Machine-learning estimates for real and hypothetical materials.

SrTeO4 (I41/a) / ML-r2SCAN / mean linear thermal expansion at 300 K: 12.0 ppm/K
Li4Ca3Ge2N6 (C2/m) / ML-r²SCAN, quasi-harmonic to first order / mean linear thermal expansion at 300 K by r2SCAN: 13.4 10⁻⁶/K
KScPb3W2O11 (Pbam) / ML-r²SCAN, quasi-harmonic to first order / mean linear thermal expansion at 300 K by r2SCAN: 10.9 10⁻⁶/K
CdAl2Se4 (I-4) / ML-r²SCAN, quasi-harmonic to first order / mean linear thermal expansion at 300 K by r2SCAN: 7.7 10⁻⁶/K
CrAs2 (Pnnm) / ML-r²SCAN, quasi-harmonic to first order / mean linear thermal expansion at 300 K by r2SCAN: 10.2 10⁻⁶/K
Sc4MnPtO10 (C2/c) / ML-r²SCAN, quasi-harmonic to first order / mean linear thermal expansion at 300 K by r2SCAN: 6.4 10⁻⁶/K
Na4Fe23 (Pm-3n) / ML-r²SCAN, quasi-harmonic to first order / mean linear thermal expansion at 300 K by r2SCAN: 14.6 10⁻⁶/K
Sr4Ag3Ge8Pd (Cmcm) / ML-r2SCAN / mean linear thermal expansion at 300 K: 16.3 ppm/K
LaSnSe3 (P21/c) / ML-r²SCAN+rVV10 / mean linear thermal expansion at 300 K: 13.2 ppm/K
Mn4AlC3 (P63/mmc) / ML-r²SCAN, quasi-harmonic to first order / mean linear thermal expansion at 300 K by r2SCAN: 8.9 10⁻⁶/K
ZnAl10O16 (R3m) / ML-r2SCAN / mean linear thermal expansion at 300 K: 4.9 ppm/K
Y2MnO2 (R-3m) / ML-r2SCAN / mean linear thermal expansion at 300 K: 9.7 ppm/K
MgRh3 (Pm-3m) / ML-r2SCAN / mean linear thermal expansion at 300 K: 10.8 ppm/K
YIr3B2 (P6/mmm) / ML-r2SCAN / mean linear thermal expansion at 300 K: 8.4 ppm/K
Ti7HfW4N16 (Pm) / ML-r²SCAN, quasi-harmonic to first order / mean linear thermal expansion at 300 K by r2SCAN: 6.1 10⁻⁶/K
TiCoNi2 (Amm2) / ML-r²SCAN, quasi-harmonic to first order / mean linear thermal expansion at 300 K by r2SCAN: 10.3 10⁻⁶/K
NaGaSnO4 (Pnma) / ML-r2SCAN / mean linear thermal expansion at 300 K: 10.0 ppm/K
TaNiC (P3m1) / ML-r²SCAN, quasi-harmonic to first order / mean linear thermal expansion at 300 K by r2SCAN: 6.9 10⁻⁶/K
Nb2GaAl (P63/mmc) / ML-r2SCAN / mean linear thermal expansion at 300 K: 7.7 ppm/K
Li3Fe9O4F17 (I-4m2) / ML-r²SCAN+U / mean linear thermal expansion at 300 K: 13.0 ppm/K
HfB (Pnma) / ML-r2SCAN / mean linear thermal expansion at 300 K: 5.8 ppm/K
MgTa2Nb3N8 (P63/mmc) / ML-r2SCAN / mean linear thermal expansion at 300 K: 6.2 ppm/K
LaAl3Se6 (P-31c) / ML-r²SCAN, quasi-harmonic to first order / mean linear thermal expansion at 300 K by r2SCAN: 10.7 10⁻⁶/K
L12 Ni3Ga / ML-r²SCAN, quasi-harmonic to first order / mean linear thermal expansion at 300 K by r2SCAN: 12.2 10⁻⁶/K
BaHf2N3 (Immm) / ML-r2SCAN / mean linear thermal expansion at 300 K: 7.3 ppm/K
Dy4Mn3Zn (Pmm2) / ML-r²SCAN, quasi-harmonic to first order / mean linear thermal expansion at 300 K by r2SCAN: 13.2 10⁻⁶/K
Hf2CuGe2 (P4/mbm) / ML-r²SCAN, quasi-harmonic to first order / mean linear thermal expansion at 300 K by r2SCAN: 10.7 10⁻⁶/K
Fe7SnN2 (P4/mmm) / ML-r²SCAN, quasi-harmonic to first order / mean linear thermal expansion at 300 K by r2SCAN: 11.8 10⁻⁶/K
Nb9Te2Se12S4 (P4/mmm) / ML-r²SCAN+rVV10, quasi-harmonic to first order / mean linear thermal expansion at 300 K by r2SCAN: 12.3 10⁻⁶/K
PbThO3 (Pnma) / ML-r²SCAN, quasi-harmonic to first order / mean linear thermal expansion at 300 K by r2SCAN: 6.8 10⁻⁶/K
PdB2O4 (I-4) / ML-r²SCAN, quasi-harmonic to first order / mean linear thermal expansion at 300 K by r2SCAN: 4.0 10⁻⁶/K
Hf2Ti6Si15SnO48 (P21) / ML-r²SCAN, quasi-harmonic to first order / mean linear thermal expansion at 300 K by r2SCAN: 2.1 10⁻⁶/K